Estimated by a model fitted to DFT

According to surrogate r2SCAN+rVV10, a film of HfMo2(110) on InAs(110) (remark: this method failed a lab check: work of separation) has a work of separation of 2.75 J/m².
According to surrogate r2SCAN+rVV10, a film of LaSe(100) on NbAu2(10-10) has a work of separation of 2.09 J/m².
According to surrogate r2SCAN+rVV10, Im-3m Ta(110) on R-3m NaScO2(10-14) (remark: this method failed a lab check: work of separation) has a work of separation of 0.99 J/m².
According to surrogate r2SCAN+rVV10, a film of Pd(110) on Sr2Ru3O10(10-1) has a work of separation of 2.24 J/m².
According to surrogate r2SCAN+rVV10, Fm-3m Co(100) on P-6m2 WC(10-10) has a work of separation of 4.97 J/m².
According to surrogate r2SCAN+rVV10, a film of Ti(10-11) on LaOBr(001) (remark: this method failed a lab check: work of separation) has a work of separation of 0.72 J/m².
At the surrogate r2SCAN+rVV10 level, Pm-3m ErMg(100) on P4/mmm NbRu(101) shows a work of separation of 3.22 J/m².
According to surrogate r2SCAN+rVV10, a film of BiInO3(010) on Li2AgSb(110) has a work of separation of 0.88 J/m².
At the surrogate r2SCAN+rVV10 level, the Sc(0001)/ZrSiO4(101) interface (remark: this method failed a lab check: a work of adhesion's change between two substrates) shows a work of separation of 2.16 J/m².
According to surrogate r2SCAN+rVV10, a film of LaMg3(111) on MgMoN2(0001) (remark: this method failed a lab check: work of separation) has a work of separation of 2.36 J/m².
At the surrogate r2SCAN+rVV10 level, P-3m1 ZrTe2(0001) on I4/mcm Hf2Si(211) shows a work of separation of 1.21 J/m².
According to surrogate r2SCAN+rVV10, a film of ScPd3(110) on FeB(001) has a work of separation of 3.25 J/m².